Machine-learned estimates follow: all values approximate what the named method would give, and none is a calculation or measurement. Some random noise has been added.

In the estimated hybrid DFT (HSE06) description of substitutional H on the O site adjacent to Co in an interstitial position in monoclinic ZrO2 (P21/c), the E_b (neutral defects, positive = bound) is 2.6 eV.
The estimated r2SCAN+rVV10 data give the relaxed separation work for the interface between Al<sub>3</sub>Sc(111) and ZrC(001) containing Cl at a coverage of 0.40 ML (remark: this method has passed no lab check, and failed one on pairs that react) as 0.6 J/m².
Next is La on Si's site next to interstitial Ta in 3C-SiC (F-43m), where estimated hybrid DFT (HSE06) puts the pairing energy (neutral defects, energy released on pairing) at 2.36 eV.
In estimated DFT (r2SCAN), the energy of segregation (dopant at the optimal interface site minus dopant in the semiconductor) associated with an interface between amorphous Ta<sub>0.7</sub>La<sub>0.3</sub>O<sub>2.2</sub> and Si(100) containing a substitutional Be atom (remark: an idealized interface; a learned potential made the glass) is -1.0 eV.
For the cluster binding energy (isolated neutral vacancy and dopants minus the neutral cluster) for a vacancy with three S and one P on neighbouring lattice sites in diamond-cubic Ge (Fd-3m), the estimated hybrid DFT (HSE06) value is 8.1 eV.
For the E_bind for neutral pair from neutral constituents (positive if bound) of a Cu substitutional paired with interstitial Fe in Si (silicon), estimated hybrid DFT (HSE06) yields 1.90 eV.
With estimated hybrid DFT (HSE06), the binding energy (positive if they attract) (between neutral defects) for a F–Na defect pair (F(i)–Na(i)) in 2H-WS2 is 1.38 eV.
The estimated DFT (r2SCAN) data give the interface segregation energy (referenced to the dopant inside the semiconductor, negative if the best interface site attracts it) for the Mg_Si substitutional defect at the buried interface of ZrC-covered Si(110) (remark: an idealized interface) as -3.1 eV.
When a vacancy whose nearest neighbours include two C and two Be in germanium (Ge) (remark: all defects neutral) is treated with estimated hybrid DFT (HSE06), the total cluster binding energy is about 1.3 eV.
For the interface segregation energy of an interstitial Cr atom in the interfacial region of Os/SiGe(100) (remark: an idealized interface), estimated DFT (r2SCAN) yields about -1.9 eV.
When Zn substituting for Si sitting between the ScGe (CrB type) film and the SiGe(100) surface (remark: an idealized interface) is treated with estimated DFT (r2SCAN), the interfacial segregation energy (energy at the preferred interface site, taking the semiconductor interior as zero) is about -1.7 eV.
The table lists the estimated hybrid DFT (HSE06) association energy for neutral defects (positive means attraction) for Ru on Si's site next to interstitial Au in zinc-blende SiGe (F-43m, an ordered alloy) as 2.24 eV.
The overall binding energy for a dopant-vacancy complex of composition AsMg2V in diamond cubic Si (Fd-3m) (remark: all defects neutral), according to estimated hybrid DFT (HSE06), is 6.24 eV.
The estimated hybrid DFT (HSE06) binding energy E_b (positive if bound) for neutral pair from neutral constituents for H on the O site complexed with interstitial Ta in α-SnO (P4/nmm) is 0.3 eV.
The estimated hybrid DFT (HSE06) number for the binding energy for neutral pair from neutral constituents (energy released on pairing) of the (Si$_\text{P}$–Ca$_\text{In}$) defect complex in zinc-blende InP is -0.1 eV.
